Task: estimate the ML-DFT (r2SCAN) result for La3NbSiPd2Rh2 (Cmmm).
Answer: atomization energy per atom with SOC 5.29 eV/atom

Task: estimate the ML-DFT (r2SCAN) result for ScHfIrPd (P4mm).
Answer: C_abs/V of a small sphere in water (400–700 nm) 22.9 μm²/μm³

Q: What does ML-DFT (r2SCAN) give for Gd(OH)2Br (P42/mbc)?
A: The longitudinal speed of sound is 3.84 km s⁻¹.

Q: What does ML-DFT (r2SCAN) give for La7Sc7CrGa29 (Pmm2)?
A: The reflectivity at the dip wavelength is 53.5 %.

Q: What does ML-r2SCAN+rVV10 give for RuAl(110) in contact with B-type pentoxide-structured Ta2O5(110) (remark: this method failed a lab check)?
A: The wetting angle θ is 121 °.

Q: What does ML-r2SCAN+rVV10 give for ZnCoIn4S8 (Cm)?
A: The magnetic ordering temperature in the mean-field approximation is 38 K.

Task: estimate the ML-DFT (r2SCAN) result for MgYCu4In2 (P4/mmm).
Answer: inverse volume compressibility 89 GPa

Task: estimate the ML-DFT (r2SCAN) result for CaY2In3Au6 (Immm).
Answer: root-mean-square Fermi velocity 7.25 ×10⁵ m/s

Task: estimate the ML-DFT (r2SCAN) result for Y6Rh5Ga (Immm).
Answer: imaginary dielectric function ε2 (interband only) at 5 eV 9.5

Q: What does ML-DFT (r2SCAN) give for Mg2Co3Ga (P4/mmm)?
A: The percentage of solar radiation absorbed by an opaque slab is 42.7 %.

Q: What does ML-DFT (r2SCAN) give for Ga2ZnAl (P4/mmm)?
A: The Poisson coefficient is 0.414.

Q: What does ML-r2SCAN+rVV10 give for P-6m2 WC(10-11) on Pmn21 Ag3AsS4(010)?
A: The potential step due to the interface dipole is -1.24 eV.